About these data: all values are estimated by a machine-learned model of the named method and are neither calculated nor measured. Some random noise has been added.

The pair stabilization energy (energy saved by combining two neutral defects into a neutral complex) for a single Ru atom replacing Ga paired with Na at an interstitial site at nearest-neighbour distance in GaAs (F-43m), according to ML-HSE06, is 0.43 eV.
Turning to AlF3(01-12) (rhombohedral trifluoride structure) coated with Cu(111), with 12.5 Cl atoms per square nanometre at the boundary (remark: not checked against measurements), the ML-r2SCAN impurity-modified work of separation amounts to 0.22 J/m2.
System: the defect in germanium made by adding an extra Ru atom between lattice sites to a cluster of four Zn substituted next to a vacancy (remark: all defects neutral); functional: ML-HSE06; binding energy of the added interstitial: 2.29 eV.
If you need the relaxed film-substrate work of separation for an interface holding an amount of Zr equivalent to 0.62 ML between Nb(110) and anti-rutile-type Ti2N(111) (remark: this method has passed no lab check, and failed one on pairs that react), ML-r2SCAN+rVV10 gives about 2.78 J/m².
ML-HSE06 puts the binding energy (cost of moving the two defects far apart, all species neutral) for S substituting for O next to interstitial Zn in hafnon, HfSiO4 at 0.2 eV.
Entry for the F_i defect at the interface that Si(110) forms with Be (hcp) (remark: an idealized interface): ML-r2SCAN bulk-to-interface transfer energy (dopant energy at the best interface site minus that in the semiconductor) = -1.94 eV.
Turning to an extra N atom between lattice sites in the first coordination shell of interstitial Ta in germanium, the ML-HSE06 binding energy (energy released when two neutral defects form a neutral pair) amounts to 2.75 eV.
Applied to an interface between NbGe2 and Si(001) containing an extra Zr atom between lattice sites (remark: an idealized interface), ML-r2SCAN gives the dopant segregation energy as about -2.4 eV.
At the ML-r2SCAN+rVV10 level, the relaxed adhesion energy (work per area to split the interface, minimized over which surface keeps the impurity) for Ru(0001) on C-ended ζ-Fe2N-type W2C(110) with Al at 2.5 atoms per nm² between them (remark: this method has passed no lab check, and failed one on pairs that react) is about 3.9 J/m².
We consider one Nb atom in place of a host Ga atom immediately neighbouring the Re-on-Ga substitution in zinc-blende GaP, for which the ML-HSE06 binding energy (separated minus paired, all defects neutral) is 0.6 eV.
The ML-r2SCAN value of the segregation energy (dopant energy at the best interface site minus that inside the semiconductor) for Te occupying one Si site in the interfacial region of LaB6/Si(001) (remark: an idealized interface) is about -2.7 eV.
